According to ML-r2SCAN+rVV10 with HSE06 band edges, a CuCrO$_{2}$ (1$\bar{1}$02)/TiO$_{2}$ (112) (I4$_{1}$/amd) stack has a valence band offset (CuCrO$_{2}$ relative to TiO$_{2}$) of 2.08 eV.
At the ML-r2SCAN+rVV10 with HSE06 band edges level, an AgBr (110)/cubic CuI (110) stack shows a valence band offset (AgBr relative to CuI) of -0.82 eV.
At the ML-r2SCAN+rVV10 with HSE06 band edges level, a MgGeAs$_{2}$ (110)/BaSnO$_{3}$ (100) stack shows a valence band offset (MgGeAs$_{2}$ relative to BaSnO$_{3}$) of 2.61 eV.
According to ML-r2SCAN+rVV10 with HSE06 band edges, P-3m1 SnSe2(0001) on I4/mmm Na2HgO2(001), fit 3 has a valence band offset (SnSe$_{2}$ relative to Na$_{2}$HgO$_{2}$) of -0.44 eV.
At the ML-r2SCAN+rVV10 with HSE06 band edges level, a RuP$_{2}$ (010)/Si (110) stack shows a valence band offset (RuP$_{2}$ relative to Si) of -0.78 eV.
At the ML-r2SCAN+rVV10 with HSE06 band edges level, Pm-3m SrTiO3(100) on P42/mnm MgF2(110), fit 2 shows a valence band offset (SrTiO$_{3}$ relative to MgF$_{2}$) of 3.39 eV.
According to ML-r2SCAN+rVV10 with HSE06 band edges, Pnma GeSe(100) on F-43m NbFeSb(110) has a valence band offset (GeSe relative to NbFeSb) of -0.22 eV.
According to ML-r2SCAN+rVV10 with HSE06 band edges, a PaOBr$_{3}$ (10$\bar{1}$)/Si$_{2}$N$_{2}$O (110) stack has a valence band offset (PaOBr$_{3}$ relative to Si$_{2}$N$_{2}$O) of -0.33 eV.
According to ML-r2SCAN+rVV10 with HSE06 band edges, a cubic GeTe (100)/SiC$_{2}$N$_{4}$ (111) stack has a valence band offset (GeTe relative to SiC$_{2}$N$_{4}$) of 2.64 eV.
At the ML-r2SCAN+rVV10 with HSE06 band edges level, P-4m2 AlInAs2(100) [zincblende (110)] on Pmc21 AlInN2(010) [wurtzite (10-10)] shows a valence band offset (AlInAs$_{2}$ relative to AlInN$_{2}$) of 1.36 eV.
At the ML-r2SCAN+rVV10 with HSE06 band edges level, a CaIn$_{2}$P$_{2}$ (0001)/TeO$_{2}$ (101) stack, fit 2 shows a valence band offset (CaIn$_{2}$P$_{2}$ relative to TeO$_{2}$) of 2.65 eV.
At the ML-r2SCAN+rVV10 with HSE06 band edges level, a PbSb$_{2}$O$_{6}$ (11$\bar{2}$0)/RbLaO$_{2}$ (10$\bar{1}$4) stack shows a valence band offset (PbSb$_{2}$O$_{6}$ relative to RbLaO$_{2}$) of -0.29 eV.
At the ML-r2SCAN+rVV10 with HSE06 band edges level, I4/mcm BaTe2(112) on P4mm BaTiO3(110) shows a valence band offset (BaTe$_{2}$ relative to BaTiO$_{3}$) of 3.05 eV.
At the ML-r2SCAN+rVV10 with HSE06 band edges level, R-3m KPrS2(0001) on P63/mmc MoTe2(0001) (remark: 4f levels left out) shows a valence band offset (KPrS$_{2}$ relative to MoTe$_{2}$) of 0.67 eV.
At the ML-r2SCAN+rVV10 with HSE06 band edges level, a trigonal GeO$_{2}$ (10$\bar{1}$0)/La$_{2}$Pd$_{2}$O$_{5}$ (110) stack shows a valence band offset (GeO$_{2}$ relative to La$_{2}$Pd$_{2}$O$_{5}$) of -2.41 eV.
At the ML-r2SCAN+rVV10 with HSE06 band edges level, a CdCl$_{2}$ (0001)/BiCuS$_{2}$ (001) stack shows a valence band offset (CdCl$_{2}$ relative to BiCuS$_{2}$) of -2.80 eV.
At the ML-r2SCAN+rVV10 with HSE06 band edges level, Pm-3m KMgF3(100) on I23 Bi12SiO20(100) shows a valence band offset (KMgF$_{3}$ relative to Bi$_{12}$SiO$_{20}$) of -2.79 eV.
According to ML-r2SCAN+rVV10 with HSE06 band edges, a Ba$_{2}$OTe (001)/cubic ZrO$_{2}$ (110) stack has a valence band offset (Ba$_{2}$OTe relative to ZrO$_{2}$) of 1.98 eV.
At the ML-r2SCAN+rVV10 with HSE06 band edges level, a ZnO (11$\bar{2}$0)/ZnTe (110) stack shows a valence band offset (ZnO relative to ZnTe) of -1.90 eV.
At the ML-r2SCAN+rVV10 with HSE06 band edges level, a MgBr$_{2}$ (0001)/TlBiS$_{2}$ (0001) stack shows a valence band offset (MgBr$_{2}$ relative to TlBiS$_{2}$) of -3.82 eV.
According to ML-r2SCAN+rVV10 with HSE06 band edges, a MoO$_{3}$ (100)/Ca$_{2}$Ta$_{2}$O$_{7}$ (110) stack has a valence band offset (MoO$_{3}$ relative to Ca$_{2}$Ta$_{2}$O$_{7}$) of -2.43 eV.
According to ML-r2SCAN+rVV10 with HSE06 band edges, a SiSe$_{2}$ (010)/SrCaSn (101) stack has a valence band offset (SiSe$_{2}$ relative to SrCaSn) of -2.07 eV.
At the ML-r2SCAN+rVV10 with HSE06 band edges level, P-3m1 MgBr2(0001) on Pmn21 AgCu2PS4(010) shows a valence band offset (MgBr$_{2}$ relative to AgCu$_{2}$PS$_{4}$) of -1.98 eV.
At the ML-r2SCAN+rVV10 with HSE06 band edges level, an Ag$_{2}$SO$_{4}$ (011)/CuAlS$_{2}$ (101) stack shows a valence band offset (Ag$_{2}$SO$_{4}$ relative to CuAlS$_{2}$) of -1.52 eV.
According to ML-r2SCAN+rVV10 with HSE06 band edges, Cmc21 Al4CO4(110) on I-42d AgInSe2(101) has a valence band offset (Al$_{4}$CO$_{4}$ relative to AgInSe$_{2}$) of -1.65 eV.
At the ML-r2SCAN+rVV10 with HSE06 band edges level, Fd-3m MgRh2O4(110) on Pnma YScO3(001) shows a valence band offset (MgRh$_{2}$O$_{4}$ relative to YScO$_{3}$) of 1.18 eV.
At the ML-r2SCAN+rVV10 with HSE06 band edges level, a FeSi (110)/MgAl$_{2}$C$_{2}$ (10$\bar{1}$1) stack, fit 3 shows a valence band offset (FeSi relative to MgAl$_{2}$C$_{2}$) of 0.10 eV.
At the ML-r2SCAN+rVV10 with HSE06 band edges level, a CsN$_{3}$ (112)/WSe$_{2}$ (0001) stack shows a valence band offset (CsN$_{3}$ relative to WSe$_{2}$) of -0.55 eV.
According to ML-r2SCAN+rVV10 with HSE06 band edges, a ZnGa$_{2}$O$_{4}$ (111)/BaGeO$_{3}$ (001) stack has a valence band offset (ZnGa$_{2}$O$_{4}$ relative to BaGeO$_{3}$) of 0.90 eV.
According to ML-r2SCAN+rVV10 with HSE06 band edges, an InN (11$\bar{2}$0)/AlP (110) stack has a valence band offset (InN relative to AlP) of -0.33 eV.
According to ML-r2SCAN+rVV10 with HSE06 band edges, a Bi$_{2}$Te$_{2}$Se (0001)/Li$_{2}$O (111) stack has a valence band offset (Bi$_{2}$Te$_{2}$Se relative to Li$_{2}$O) of 0.20 eV.
At the ML-r2SCAN+rVV10 with HSE06 band edges level, a Dy$_{2}$O$_{3}$ (110)/YN (100) stack (remark: 4f levels left out) shows a valence band offset (Dy$_{2}$O$_{3}$ relative to YN) of -2.60 eV.